Machine-learning estimates, not calculations

crystal & symmetry & system & theory & remark & result \\
\hline
monoclinic HfO2 & P21/c & Sc on Hf's site next to Ta on Hf's site & ML-estimated HSE06 & shallow levels aren't counted & ε(+1/0) − E_v 0.34 eV \\
4H-SiC & - & Ti_C-Zr_Si complex & ML-estimated HSE06 & - & binding energy E_b ((Ti_C–Zr_Si)^{••} from Ti_C^{••} + Zr_Si^{×}, > 0 is attractive) 0.82 eV \\